Estimates, from a fitted model

# ML-estimated ionization potential I_p [electron volts]
La4Se3N2 | 5.01